ML estimates for known or invented materials.

crystal, method, remark, interfacial work of separation [J/m2]
Pnma Cr3C2(001) on Cmc21 SrBi2Ta2O9(100), ML-r2SCAN+rVV10, this method failed a lab check, 3.17
Pm-3m Ti3InN(100) on P63mc ZnO(10-10), ML-r2SCAN+rVV10, this method failed a lab check, 2.76
RbI(100) with a ZrN(100) overlayer, ML-r2SCAN+rVV10, this method failed a lab check, 0.37
TiAlN₂(001) [rock salt (100)] with a Co₂AlSi₂(011̄1) overlayer, ML-r2SCAN+rVV10, this method failed a lab check, 2.58
Cu₃VSe₄(100) with a SrTiN₂(001) overlayer, ML-r2SCAN+rVV10, this method failed a lab check, 1.08
Mg₂SiO₄(100) with a CdTe(110) overlayer, ML-r2SCAN+rVV10, this method failed a lab check, 0.46
C2/m Ni3Sn4(001) on I4/mmm NiH2(112), ML-r2SCAN+rVV10, this method failed a lab check, 1.73
BaHBr(001) with a Pd₇Se₄(100) overlayer, ML-r2SCAN+rVV10, this method failed a lab check, 0.75